Properties predicted by machine learning for possibly hypothetical materials

[ML-DFT-r2SCAN] ZrTa₁₁Si₂₄ (100) (#5): γ_surf = 2.31 J/m2
[ML-RPBE] LaRh₃Bi (101) (#74): RPBE adsorption energy of H = -0.62 eV
[ML-DFT-r2SCAN] Li2Al5Ag3Cl20 (Cmmm) (remark: without LO-TO splitting): highest optical phonon frequency at Γ = 557 cm^-1
[ML-r2SCAN+rVV10] ThSe(100)/Ag₂ZnSnS₄(110) interface (remark: this method failed a lab check): work of separation = 1.73 J/m2